According to ML-r2SCAN meta-GGA, orthorhombic MoB2O6 [Pbcm] (remark: without LO-TO splitting) has an ω_max(Γ) of 1502 cm⁻¹.